Within ML-r²SCAN+rVV10 with HSE06 band edges, a Mg substitutional on Co in tetragonal Ta4Co5As5 (I-4) (remark: further charges may be stable) is found to have an E(+/0) - E_VBM of 1.1 eV. a-Zr0.7K0.2Hf0.1O1.7 was studied in ML-r²SCAN+rVV10 (remark: a learned potential made the glass), where its formation energy relative to the pure elements equals -3.5 eV atom⁻¹.